Estimated by a model fitted to DFT

crystal, space group, system, theory, result
monoclinic ZrO2, P21/c, C on O's site next to interstitial Na, surrogate HSE06, binding energy for C_O(+3) + Na_i(+1) → C_O–Na_i(+4) -0.39 eV
diamond cubic Si, Fd-3m, Mn interstitial beside substitutional S on the Si sublattice, estimated HSE06, binding energy for all-neutral constituents 1.5 eV